Estimates, from a fitted model

Columns: ML-estimated thermal conductivity [W/(m K)]; ML-estimated formation enthalpy [eV/atom]; ML-estimated Young's modulus [GPa]
Sn2GeO4 is 2.73, -1.66, 63
KYbW$_2$Se$_6$ is 1.31, -1.00, 47.8
SrAgN is 2.66, -0.40, 90
PrEr$_3$S$_6$ is 1.51, -2.35, 91
WAgTeS$_7$ is 1.03, -0.25, 31.5
scandium iodide is 1.24, -1.40, 23.5
SrMg4Pb2Se3O18 is 1.88, -1.76, 92
HfGeBi$_6$O$_{13}$ is 1.06, -1.72, 96